CaY₅Ag₄ (space group P4/mmm, No. 123) was studied in ML-r2SCAN, where its RMS Fermi velocity equals 4.10 ×10⁵ m/s.
Within ML-r2SCAN, Pt₅FeGe (space group P4/mmm, No. 123) is found to have an RMS Fermi velocity of 4.59 ×10⁵ m/s.
Cl₈RhZn₂ (space group C2/m, No. 12) was studied in ML-r2SCAN+rVV10, where its RMS Fermi velocity equals 1.29 ×10⁵ m/s.
Within ML-r2SCAN, Zr₂CoZn (space group C2/m, No. 12) is found to have an RMS Fermi velocity of 2.48 ×10⁵ m/s.
SrAg₃Pd₄ (space group P4/mmm, No. 123) was studied in ML-r2SCAN, where its RMS Fermi velocity equals 7.01 ×10⁵ m/s.
Within ML-r2SCAN, Li2Zr3ScZn6Au4 (space group P-4m2) is found to have an RMS Fermi velocity of 3.67 ×10⁵ m/s.
Within ML-r2SCAN, Sc₂Mg₁₇C₂ (space group C2/m, No. 12) is found to have an RMS Fermi velocity of 4.80 ×10⁵ m/s.
Within ML-r2SCAN, SrZn₂Sb₂ (space group P3, No. 143) is found to have an RMS Fermi velocity of 3.38 ×10⁵ m/s.
NiCrTe₂ (space group P2₁/c, No. 14) was studied in ML-r2SCAN+rVV10, where its RMS Fermi velocity equals 2.08 ×10⁵ m/s.
Y₃Ru₄B₄Pt₃ (space group I4/mmm, No. 139) was studied in ML-r2SCAN, where its RMS Fermi velocity equals 3.93 ×10⁵ m/s.
Within ML-r2SCAN, PdRu₃ (space group P2₁/m, No. 11) is found to have an RMS Fermi velocity of 4.38 ×10⁵ m/s.
Within ML-r2SCAN, BaPd₃Ga₅ (space group Cmcm, No. 63) is found to have an RMS Fermi velocity of 5.85 ×10⁵ m/s.
Within ML-r2SCAN, BaHfTi4Ga2Te4 (space group Cm) is found to have an RMS Fermi velocity of 2.44 ×10⁵ m/s.
Within ML-r2SCAN, La₆Te₉As₃W₄ (space group P4₂/mmc, No. 131) is found to have an RMS Fermi velocity of 3.52 ×10⁵ m/s.
LaNi₃AuGa (space group R3̄m, No. 166) was studied in ML-r2SCAN, where its RMS Fermi velocity equals 4.07 ×10⁵ m/s.
Sr₂CuAu₃Al₄ (space group P4̄m2, No. 115) was studied in ML-r2SCAN, where its RMS Fermi velocity equals 6.52 ×10⁵ m/s.
Sr11Zn16Sn2Pd6Au2 (space group I-4m2) was studied in ML-r2SCAN, where its RMS Fermi velocity equals 4.20 ×10⁵ m/s.
ScHo₄Ti (space group P1̄, No. 2) was studied in ML-r2SCAN, where its RMS Fermi velocity equals 1.79 ×10⁵ m/s.
Within ML-r2SCAN, CaMnNiAs₂ (space group Cm, No. 8) is found to have an RMS Fermi velocity of 3.78 ×10⁵ m/s.
LaSi₁₀ (space group P6₃/mmc, No. 194) was studied in ML-r2SCAN, where its RMS Fermi velocity equals 7.27 ×10⁵ m/s.
Within ML-r2SCAN, Ba₂ScPt₄Sn₃ (space group P4̄m2, No. 115) is found to have an RMS Fermi velocity of 4.47 ×10⁵ m/s.
RuNbV₄ (space group P2, No. 3) was studied in ML-r2SCAN, where its RMS Fermi velocity equals 2.91 ×10⁵ m/s.
Within ML-r2SCAN, Y₂Ag₃ZnP₄ (space group P4̄m2, No. 115) is found to have an RMS Fermi velocity of 7.74 ×10⁵ m/s.
Pd₅CuIn₂ (space group P4/mmm, No. 123) was studied in ML-r2SCAN, where its RMS Fermi velocity equals 8.2 ×10⁵ m/s.